Values estimated by a neural network for possibly hypothetical materials.

At the ML-r2SCAN level, H₄Na₂Pt (No. 139) shows a formation energy of -0.4 eV per atom. At the ML-r2SCAN+rVV10 level, amorphous BaO-GeO₂ (molar ratio 83:17) (remark: a learned potential made the glass) shows a Young's modulus of 40 GPa. According to ML-r2SCAN, Si₄Sn₂Sr₃ (No. 12) has a bulk modulus of 50 GPa. According to ML-r2SCAN, ordered Zr₀.₈Ti₀.₂ (No. 2) has a shear modulus of 37 GPa. According to ML-r2SCAN+rVV10, amorphous S₈₈Te₁₂ (remark: a learned potential made the glass) has a density of 2.6 g/cm³. According to ML-HSE06+SOC, In₀.₅Ga₀.₅As₀.₉₃₇₅P₀.₀₆₂₅/In₀.₆₂₅Ga₀.₃₇₅As, pseudomorphic on In₀.₅₆₂₅Al₀.₄₃₇₅As₀.₃₁₂₅P₀.₆₈₇₅(001) (remark: this method failed a lab check) has a hole barrier from the first layer into the second of -0.1 eV. At the ML-r2SCAN+rVV10 level, amorphous In₅₆Sb₂₃Ge₂₁ (remark: a learned potential made the glass) shows a Young's modulus of 44 GPa. According to ML-r2SCAN+rVV10, Bi₂CuF₁₂ (No. 63) has a predicted band gap of 0.5 eV. At the ML-r2SCAN level, As₂Cs₂O₅ (No. 1) shows a formation energy of -1.6 eV per atom. At the ML-r2SCAN+rVV10 level, amorphous As46Sn7S47 (remark: a learned potential made the glass) shows a Young's modulus of 19 GPa. According to ML-r2SCAN on a learned potential's paths, V_{Se} migration in SeZr₃ (No. 167) (path: the easiest) has a migration barrier of 1.8 eV. According to ML-DD-RSH-CAM, N on Se's site in TeSe (P1) (remark: further charges may be stable) has a transition level above valence band (0/-1) of 0.3 eV.